Compound  Symmetry  Method  E-modulus [GPa]
BaY6Ru3Rh6O24F2  P3m1  ML-DFT (r2SCAN)  195
CuIrF6  P-1  ML-DFT (r2SCAN)  60
SrMg2V2O8  R-3  ML-DFT (r2SCAN)  124
Ni5Zn  P63/mcm  ML-DFT (r2SCAN)  222
CrTa2O5N  Pmn21  ML-r2SCAN+U  301
V2NiB3W4  R-3m  ML-DFT (r2SCAN)  449
In17Al18BP36  Pm  ML-DFT (r2SCAN)  108
In4NiSn2MoPd  Fm-3  ML-DFT (r2SCAN)  99
FeTa2Te6  P21/m  ML-r2SCAN+rVV10  45.6
BaSr3Bi2Se  I-4  ML-DFT (r2SCAN)  47.5
RhPtAl2  P4/mmm  ML-DFT (r2SCAN)  176
Ba2ScS12  P-1  ML-r2SCAN+rVV10  35.4